A fitted model's guesses for possibly hypothetical materials (not calculations):

When a (110)-oriented Li₃ScCl₆ surface in C2, No. 5 is calculated with ML-r²SCAN, the surface energy γ is 0.19 J m⁻².
When the (11-21) surface of TeS in P63mc is calculated with ML-r²SCAN, the surface energy γ is 0.09 J m⁻².
We ran ML-r²SCAN on a (112̄2)-oriented Y₅GaGe₃ surface in P6₃/mcm, No. 193 and found that its surface energy γ is 1.11 J m⁻².
When a (130)-oriented K₂AgInCl₆ surface in C2/c, No. 15 is calculated with ML-r²SCAN, the surface energy γ is 0.20 J m⁻².
We ran ML-r2SCAN+rVV10 on a (210)-oriented Cd₃BeTe₄ surface in P4̄3m, No. 215 and found that its surface energy γ is 0.55 J m⁻².
When a (111)-oriented Cr₂GeSe₄ surface in Fd3̄m, No. 227 is calculated with ML-r²SCAN, the surface energy γ is 0.41 J m⁻².
We ran ML-r2SCAN+rVV10 on the (11-20) surface of NbCo2CdP3 in P3m1 and found that its surface energy γ is 1.60 J m⁻².
We ran ML-r²SCAN on the (120) surface of CdZrO3 in Pnma and found that its surface energy γ is 1.32 J m⁻².
When the (01-11) surface of Ti3PbN in P-3m1 is calculated with ML-r²SCAN, the surface energy γ is 1.28 J m⁻².
We ran ML-r2SCAN+rVV10 on a (100)-oriented CuHgZn₁₄ surface in C222₁, No. 20 and found that its surface energy γ is 0.92 J m⁻².
When a (111)-oriented Nb₆PdCd surface in Pm3̄, No. 200 is calculated with ML-r²SCAN, the surface energy γ is 2.17 J m⁻².
When a (100)-oriented ScSb₂ surface in Pnma, No. 62 is calculated with ML-r²SCAN, the surface energy γ is 0.64 J m⁻².
When a (011̄2)-oriented La₂PdZn₁₆ surface in R3̄m, No. 166 is calculated with ML-r²SCAN, the surface energy γ is 1.20 J m⁻².
When the (11-1) surface of Ag2NbO3 in P21/c is calculated with ML-r²SCAN, the surface energy γ is 0.63 J m⁻².
We ran ML-r²SCAN on a (010)-oriented CuGe₃InS₅ surface in Cm, No. 8 and found that its surface energy γ is 0.36 J m⁻².
We ran ML-r²SCAN on a (010)-oriented Sr₃Ta₂TeCl₆O₃ surface in Pc, No. 7 and found that its surface energy γ is 0.31 J m⁻².